Rough figures, taken from calculations and perturbed at random

approximate HSE gives a pair made of F replacing C and Ga replacing Si in 4H-silicon carbide a pair binding energy for neutral pair from neutral constituents (energy cost of separating the pair) of 3.63 eV. approximate HSE gives a pair made of Al replacing Si and Al replacing Si in hafnon (hafnium silicate) a pair binding energy for n-type limit, E$_F$ = E$_c$ (energy cost of separating the pair) of -0.5 eV. approximate HSE predicts that Sb diffusing interstitially in yttrium oxyfluoride (YOF) (space group R$\bar{3}$m, No. 166) (rhombohedral, singly negative) (remark: In r2SCAN the search met a form with two or more host atoms on other elements' sites, 1.8 eV under the path's top) has a migration barrier within the (0 0 1) plane of 2.21 eV. approximate r²SCAN gives Se migration by the vacancy mechanism in ZnS (space group F-43m) (zinc-blende, on S's site, paired with a vacancy of S, charge +2) a ΔE$_m$ for 3D migration of 1.21 eV. approximate HSE gives a pair made of substitutional Al and substitutional Sb in c-silicon a pair binding energy for neutral pair from neutral constituents (energy cost of separating the pair) of 2.24 eV. approximate r²SCAN gives Ca diffusing interstitially in yttrium oxide (Y$_2$O$_3$) (space group Ia$\bar{3}$, No. 206) (bixbyite, doubly positive) a ΔE$_m$ for 3D migration of 1.48 eV. approximate HSE predicts that a pair made of Al replacing Sn and Sb replacing Sn in rutile tin dioxide (space group P4$_2$/mnm, No. 136) has a pair binding energy for Al$_{\mathrm{Sn}}$′ + Sb$_{\mathrm{Sn}}^{•}$ → (Al$_{\mathrm{Sn}}$-Sb$_{\mathrm{Sn}}$)$^{×}$ (energy cost of separating the pair) of 0.72 eV. approximate HSE gives a pair made of Al replacing Si and C replacing Si in quartz (silica) (space group P3$_2$21, No. 154) an E(-/0) - E$_{VBM}$ of 2.24 eV. approximate HSE predicts that a pair made of Zr replacing La and the La vacancy in hexagonal lanthanum oxide (remark: the host may rearrange around Zr_La–v_La(0)) has an E(2-/0) - E$_{VBM}$ of 1.67 eV. approximate HSE gives N on O's site next to a vacancy of O in monoclinic HfO2 (space group P21/c) (remark: N_O–v_O(+6) may not be converged; the host may rearrange around N_O–v_O(+5)) an E(5+/6+) - E$_{VBM}$ of 0.82 eV. approximate HSE gives a pair made of C replacing Si and the N vacancy in beta-silicon nitride (remark: C_Si–v_N can rearrange into a lower defect) a pair binding energy for C$_{\mathrm{Si}}$′ + V$_{\mathrm{N}}$′ → (C$_{\mathrm{Si}}$-V$_{\mathrm{N}}$)′′ (energy cost of separating the pair) of 1.95 eV. approximate HSE gives a pair made of Cl replacing S and Ta replacing W in 2H-tungsten disulfide a pair binding energy for Cl$_{\mathrm{S}}^{•}$ + Ta$_{\mathrm{W}}$′ → (Cl$_{\mathrm{S}}$-Ta$_{\mathrm{W}}$)$^{×}$ (energy cost of separating the pair) of 0.54 eV. approximate HSE gives a pair made of P replacing Si and the Zr vacancy in zirconium silicate (ZrSiO$_4$) (space group I4$_1$/amd, No. 141) (remark: P_Si–v_Zr can rearrange into a lower defect) a pair binding energy for P$_{\mathrm{Si}}^{•}$ + V$_{\mathrm{Zr}}$′′ → (P$_{\mathrm{Si}}$-V$_{\mathrm{Zr}}$)′ (energy cost of separating the pair) of 0.96 eV. approximate HSE predicts that a vacancy of Ga next to a vacancy of O in β-Ga2O3 (space group C2/m) (remark: v_Ga–v_O can rearrange into a lower defect; at or just beyond a band edge in HSE06) has an E(3-/-) - E$_{VBM}$ of 4.49 eV. approximate r²SCAN gives V$_{\mathrm{Co}}$-mediated Mo$_{\mathrm{Co}}$ diffusion in cobalt (Co) (space group P6$_3$/mmc, No. 194) (hcp) a ΔE$_m$ for 3D migration of 0.53 eV. approximate HSE gives a pair made of N replacing O and N replacing O in IGZO (InGaZnO$_4$) (space group P2/m, No. 10) (ordered alloy) (remark: N_O–N_O(+3) may not be converged; the host may rearrange around N_O(+3); N_O(+3) may not be converged) a pair binding energy for N$_{\mathrm{O}}^{×}$ + N$_{\mathrm{O}}^{•••}$ → (N$_{\mathrm{O}}$-N$_{\mathrm{O}}$)$^{•••}$ (energy cost of separating the pair) of 3.22 eV. approximate HSE gives a pair made of Mg replacing In and N replacing O in bixbyite indium oxide a pair binding energy for Mg$_{\mathrm{In}}$′ + N$_{\mathrm{O}}^{•••}$ → (Mg$_{\mathrm{In}}$-N$_{\mathrm{O}}$)$^{••}$ (energy cost of separating the pair) of 2.01 eV. approximate HSE gives Si replacing B in hexagonal boron nitride an E(-/0) - E$_{VBM}$ of 4.02 eV. approximate HSE gives a pair made of Mg replacing Al and N replacing O in theta-alumina (space group C2/m, No. 12) a pair binding energy for Mg$_{\mathrm{Al}}^{×}$ + N$_{\mathrm{O}}^{••}$ → (Mg$_{\mathrm{Al}}$-N$_{\mathrm{O}}$)$^{••}$ (energy cost of separating the pair) of 1.61 eV. approximate HSE predicts that a pair made of F replacing O and H in an interstitial position in bromellite (beryllium oxide) has an E(0/2+) - E$_{VBM}$ of 4.28 eV. approximate HSE predicts that a pair made of Y replacing Al and Y replacing Al in wurtzite aluminum nitride has an E(-/0) - E$_{VBM}$ of 5.43 eV. approximate HSE gives a pair made of S replacing N and F in an interstitial position in hexagonal gallium nitride (remark: F_i can rearrange into a lower defect) a pair binding energy for S$_{\mathrm{N}}^{•}$ + F$_{\mathrm{i}}$′ → (S$_{\mathrm{N}}$-F$_{\mathrm{i}}$)$^{×}$ (energy cost of separating the pair) of -0.04 eV. approximate HSE predicts that N on O's site next to Si on Zr's site in monoclinic ZrO2 (space group P21/c) (remark: N_O–Si_Zr(+4) has rearranged away from the named sites) has an E(3+/4+) - E$_{VBM}$ of 1.27 eV. approximate HSE gives a pair made of substitutional Al and substitutional Mg in cubic diamond (carbon) a pair binding energy for p-type limit, E$_F$ = E$_v$ (energy cost of separating the pair) of 4.12 eV. approximate HSE predicts that a pair made of the F self-interstitial and H in an interstitial position in cubic calcium fluoride has a pair binding energy for F$_{\mathrm{i}}^{×}$ + H$_{\mathrm{i}}^{•}$ → (F$_{\mathrm{i}}$-H$_{\mathrm{i}}$)$^{•}$ (energy cost of separating the pair) of 0.24 eV. approximate r²SCAN predicts that V$_{\mathrm{Si}}$-mediated Ge$_{\mathrm{Si}}$ diffusion in titanium disilicide (TiSi$_2$) (space group Fddd, No. 70) (C54) has an E$_{mig}$ along [3 $\bar{1}$ 0] of 0.49 eV. approximate HSE predicts that W on Hf's site next to a vacancy of O in HfZrO4 (space group Pc) (an ordered alloy) has a pair binding energy for W$_{\mathrm{Hf}}^{×}$ + V$_{\mathrm{O}}^{•}$ → (W$_{\mathrm{Hf}}$-V$_{\mathrm{O}}$)$^{•}$ (energy cost of separating the pair) of 1.01 eV. approximate HSE gives a pair made of Be replacing Ga and Ga on the As site in zincblende gallium arsenide (remark: at or just beyond a band edge in HSE06) an E(3-/2-) - E$_{VBM}$ of 1.36 eV. approximate HSE predicts that a pair made of As replacing Si and As replacing Si in zincblende Si$_{0.5}$Ge$_{0.5}$ (space group F$\bar{4}$3m, No. 216) (ordered alloy) (remark: As_Si–As_Si can rearrange into a lower defect) has a pair binding energy for neutral pair from neutral constituents (energy cost of separating the pair) of -0.55 eV. approximate HSE predicts that a pair made of Mg replacing Zn and the O vacancy in wurtzite zinc oxide has a pair binding energy for Mg$_{\mathrm{Zn}}^{×}$ + V$_{\mathrm{O}}^{••}$ → (Mg$_{\mathrm{Zn}}$-V$_{\mathrm{O}}$)$^{••}$ (energy cost of separating the pair) of -0.39 eV. approximate HSE gives a pair made of O replacing As and the As vacancy in cubic aluminum arsenide (remark: the host may rearrange around O_As–v_As(-1); O_As–v_As(-2) can rearrange into a lower defect; O_As–v_As can rearrange into a lower defect; at or just beyond a band edge in HSE06) an E(2-/-) - E$_{VBM}$ of 2.08 eV. approximate r²SCAN predicts that V$_{\mathrm{Zn}}$-mediated Li$_{\mathrm{Zn}}$ diffusion in zinc telluride (ZnTe) (space group F$\bar{4}$3m, No. 216) (zinc-blende, triply negative) (remark: The guest and the vacancy have formal charges of one sign, so they may repel, and be kept together only by the definition) has a ΔE$_m$ for 3D migration of 1.54 eV.